Values estimated by a neural network for real and hypothetical materials (not simulated directly):

Q: What does ML-DFT-r2SCAN give for O₄Ra₂Ti (P2₁/c)?
A: The zero point energy is 51 meV/atom.

Task: estimate the ML-DFT-HSE06 result for BiMgPSr₂ (Cmc2₁).
Answer: predicted band gap with spin-orbit coupling 1.0 eV

Q: What does ML-r2SCAN with HSE06 band edges give for N on O's site in Ba3Ti2O7 (Fmm2) (in the growth that favours it most) (remark: further charges may be stable)?
A: The formation energy with Fermi level at valence band top (charge +2) is -1.0 eV.

Q: What does ML-r2SCAN+rVV10 with HSE06 band edges give for the point defect F_Te in tellurium (P3₁21) (in the growth that favours it most) (remark: further charges may be stable)?
A: The formation energy with Fermi level at valence band top (charge -1) is 1.4 eV.

Task: estimate the ML-DFT-r2SCAN result for Hf₃MoN (Pmn2₁).
Answer: reflectance (633 nm) 52 %

Q: What does ML-DFT-r2SCAN give for Cd₂O₆SrU (Fm3̄m)?
A: The distance to the next valence band is 0.00 eV.

Q: What does ML-DFT-r2SCAN give for Sc2ZrGa4Ge4 (Immm)?
A: The interband ε2 (0.75 eV) is 66.

Task: estimate the ML-DFT-r2SCAN result for LaMg₂N₄Ta (Pmn2₁).
Answer: elastic constant (C12) 101 GPa